Within ML-DFT-r2SCAN, AlPt₆Mg (P4/mmm, #123) is found to have a Debye temperature of 314 K.
Fe₆SrBa₂S₁₂ (P-4m2, #115) was studied in ML-DFT-r2SCAN, where its Debye temperature equals 266 K.
Within ML-DFT-r2SCAN, MnMg₂₉Dy₅ (Ia-3, #206) is found to have a Debye temperature of 316 K.
Within ML-DFT-r2SCAN, AlZnMn₄C₂ (P-6m2, #187) is found to have a Debye temperature of 594 K.
Ho2SrO2 (I4/mmm) was studied in ML-DFT-r2SCAN, where its Debye temperature equals 228 K.
AuFe₈Ga₇La₄C₄ (Cmcm, #63) was studied in ML-DFT-r2SCAN, where its Debye temperature equals 380 K.
Ga₄Co₂Ba (I4/mmm, #139) was studied in ML-DFT-r2SCAN, where its Debye temperature equals 314 K.
Within ML-DFT-r2SCAN, InPt₂Nb₅ (I4/mcm, #140) is found to have a Debye temperature of 331 K.
Within ML-DFT-r2SCAN, IrPrAs (Cmcm, #63) is found to have a Debye temperature of 260 K.
C₁₆H₆O₁₀V₂ (I4₁22, #98) was studied in ML-r²SCAN+rVV10, where its Debye temperature equals 451 K.
Within ML-DFT-r2SCAN, Mg3BeZn3CdS8 (Pmn21) is found to have a Debye temperature of 357 K.
Ni₂Sr₃Si₃ (Cmcm, #63) was studied in ML-DFT-r2SCAN, where its Debye temperature equals 288 K.
Ca2La3YO8 (Cmce) was studied in ML-r²SCAN+U, where its Debye temperature equals 398 K.
Within ML-DFT-r2SCAN, La₄B₃Si (Pmm2, #25) is found to have a Debye temperature of 249 K.
HgAg₂GeTeSe₃ (Cm, #8) was studied in ML-r²SCAN+rVV10, where its Debye temperature equals 155 K.
IrAgO₄ (P-1, #2) was studied in ML-DFT-r2SCAN, where its Debye temperature equals 304 K.
Within ML-DFT-r2SCAN, FeNb₄TiS₁₁ (P4/n, #85) is found to have a Debye temperature of 332 K.
Within ML-DFT-r2SCAN, K₂H₂SeSO₈ (P1, #1) is found to have a Debye temperature of 295 K.
Within ML-DFT-r2SCAN, Al₅Ir₆Si (Cmmm, #65) is found to have a Debye temperature of 396 K.
Cd2PdO4 (Pbam) was studied in ML-DFT-r2SCAN, where its Debye temperature equals 380 K.
Within ML-DFT-r2SCAN, YLaPF (P4/nmm, #129) is found to have a Debye temperature of 326 K.
Ga₂MnTa₆ (P-62m, #189) was studied in ML-DFT-r2SCAN, where its Debye temperature equals 330 K.
BeN₂H₆F₂ (P2₁/c, #14) was studied in ML-r²SCAN+rVV10, where its Debye temperature equals 432 K.
Ag₂Sc₆CN (Fm-3m, #225) was studied in ML-DFT-r2SCAN, where its Debye temperature equals 460 K.
Ba6Ga3Ni2Ge6Pt (P1) was studied in ML-DFT-r2SCAN, where its Debye temperature equals 212 K.
Ti₃AlAsRu₇ (P1, #1) was studied in ML-DFT-r2SCAN, where its Debye temperature equals 469 K.
In₄Zn₂Sr₃ (C2/m, #12) was studied in ML-r²SCAN+rVV10, where its Debye temperature equals 246 K.
Within ML-DFT-r2SCAN, Sr3Ca2Ti2Mo13Ru (R3m) is found to have a Debye temperature of 296 K.
Ga₄AuPd (I4₁/amd, #141) was studied in ML-DFT-r2SCAN, where its Debye temperature equals 196 K.
Rh₃Mg₂ (Cmce, #64) was studied in ML-DFT-r2SCAN, where its Debye temperature equals 367 K.
Within ML-DFT-r2SCAN, LiFe2AlSi2 (P4mm) is found to have a Debye temperature of 520 K.
Within ML-DFT-r2SCAN, Ru₃U₆Gd₃Ca₂Sr (Pm-3m, #221) is found to have a Debye temperature of 200 K.